InxAl1−xAs (x = 0.875)/In0.625Al0.375As0.75Sb0.25 heterojunction, coherently strained to (001)-oriented InP by ML-HSE06+SOC (remark: this method failed a lab check) → band offset VBM(In0.875Al0.125As) − VBM(In0.625Al0.375As0.75Sb0.25) -0.18 eV
amorphous Se38Ta32Sr30 oxide by ML-DFT-HSE06 (remark: a learned potential made the glass) → estimated Eg including tail states 4.55 eV
amorphous Si84Y12La4 oxynitride with 21% N by ML-DFT-r2SCAN (remark: a learned potential made the glass) → estimated Eg including tail states 3.67 eV
SrZn2Al2Ge2 in P-3m1 by ML-DFT-PBEsol → electron-phonon resistivity at 300 K 22.6 μΩ·cm
CuGaSnS4 in I-4 by ML-G0W0 with spin-orbit coupling → estimated energy gap 1.88 eV
Pm-3m YMg(100) on Fm-3m NaCl(100) by ML-r2SCAN+rVV10 (remark: this method failed a lab check) → separation work 0.42 J/m^2
Ba(BrO3)2 (barium bromate) in C2/c, calculated at 300 K by ML-DFT-r2SCAN → lattice thermal conductivity κl in the absence of isotopic disorder 1.23 W/mK
InGaAs2 covered by a-Ti0.9Hf0.1O2 by ML-r2SCAN with hybrid band edges (remark: a learned potential made the glass; this method failed a lab check) → conduction-band offset ΔEc (Ti0.9Hf0.1O2 relative to InGaAs2) 1.47 eV